Machine-learning estimates, not calculations

We ran ML-r2SCAN+rVV10 on Fm-3m Co(110) on P6/mmm VB2(10-11) and found that its work of separation is 3.8 J/m².
When a film of Nb2AlC(0001) [P63/mmc] on calcium selenide (100) [Fm-3m] is calculated with ML-r2SCAN+rVV10 (remark: this method failed a lab check: work of separation), the work of separation is 1.4 J/m².